The following values are all machine-learning estimates of the named functional's results, rather than calculations or measurements. Some random noise has been added.

ML-estimated r2SCAN meta-GGA | one Sn atom in place of a host Si atom placed at the SiₓGe₁₋ₓO₂ (x = 0.7)-on-Si (001) interface (remark: an idealized interface; a learned potential made the glass) | segregation energy per dopant atom | -0.33 eV
Evaluating the incremental interstitial binding energy for the complex formed when interstitial Mo joins the dopant-decorated vacancy Ge2V in diamond cubic Si (Fd-3m) (remark: all defects neutral) with ML-estimated HSE06 hybrid DFT gives about 2.69 eV.
Note that the ML-estimated r²SCAN+rVV10 interfacial work of separation for CuAu (101) deposited over B at an areal density of 9.6 nm^-2 on TiSi₂ (010) (C49 type) (remark: this method has passed no lab check, and failed one on pairs that react) is 2.3 J m-2.
The best-site segregation energy for C occupying one Ge site at the interface that Ge (111) forms with Ir₂Si (remark: an idealized interface), according to ML-estimated r2SCAN meta-GGA, is about -0.2 eV.
[ML-estimated HSE06 hybrid DFT] The neutral binding energy (referenced to the two isolated neutral defects, positive if pairing is favoured) for the Ag adatom captured by the Se monovacancy in monolayer MoSe₂ is about 2.4 eV.
